Properties predicted by machine learning for possibly hypothetical materials (not first-principles results).

Calculations on trigonal Ni4MnRe2As4TeO26 (P3, no. 143) with ML-r2SCAN+U yield a mean electron mass of 9.0 electron masses.

With ML-r2SCAN meta-GGA, we obtain for Cd3SeS2 (P-3m1) a bulk modulus of 77 GPa.

With ML-r2SCAN meta-GGA, we obtain for HfMn on amorphous ZrO2 (remark: a learned potential made the glass; this method failed a lab check) an effective work function of 3.72 eV.

With an ML model of a dielectric-dependent hybrid + SOC, we obtain for β-AlIn0.5Ga0.5O3/β-Al0.5In0.25Ga1.25O3 on β-Al0.75Ga1.25O3(010) (remark: this method failed a lab check) a hole barrier from the first layer into the second of -0.12 eV.

With ML-r2SCAN+rVV10, we obtain for Ti2N(110) covered by Sn(100) (remark: this method failed a lab check) a work of separation of 2.71 J/m².

With ML-r2SCAN meta-GGA, we obtain for GeSi2N4 (Fd-3m) an electronic permittivity of 5.21.

Calculations on an orthorhombic Ti9Ni2Ge2Pb3Se20(1 1 0) slab (Cmce, no. 64) with ML-r2SCAN meta-GGA yield an ionization potential of 4.85 eV.

Calculations on orthorhombic Zr4V2In5 (Ibam, no. 72) with ML-r2SCAN meta-GGA yield a resistivity at 300 K of 105 μΩ cm.

With ML-r2SCAN+rVV10, we obtain for orthorhombic Th3MoN6 (Cmc2_1, no. 36) an energy of formation of -1.64 eV per atom.

With ML-HSE06 hybrid DFT, we obtain for a monoclinic K15La4In6Br45(1 0 -1) slab (P2_1, no. 4) (from the bulk band edges) an ionization potential of 7.17 eV.

Calculations on an orthorhombic Zn3Be6SeS8(0 1 1) slab (Imm2, no. 44) (from the bulk band edges) with ML-r2SCAN+rVV10 yield an ionization potential of 6.36 eV.

Calculations on amorphous Si17Ge7S76 with an ML model of a learned potential yield a density of 1.83 g/cm³.

With ML-r2SCAN meta-GGA, we obtain for monoclinic AgMgZnAlO4 (Pc, no. 7) a bulk modulus of 128 GPa.

Calculations on monoclinic NiSnSe3 (C2/m, no. 12) with ML-r2SCAN+rVV10 yield a mean electron mass of 0.52 electron masses.

With ML-r2SCAN+rVV10, we obtain for Ca-ended CaZrO3(010) covered by Zn(0001) (remark: this method failed a lab check) a work of separation of 0.85 J/m².

With ML-r2SCAN+rVV10, we obtain for tetragonal Ca2Hg2Te3I2 (P-4m2, no. 115) a bulk modulus of 23.1 GPa.